According to ML-r2SCAN, NiO3Zr (Fmmm, #69) has a clamped-ion permittivity ε_∞ computed with the r2SCAN functional of 5.07. According to ML-r2SCAN, amorphous Al2O3-SiO2-MgO (molar ratio 34.2:34.9:30.9) (remark: a learned potential made the glass) has an estimated electronic gap counting tail states of 4.14 eV.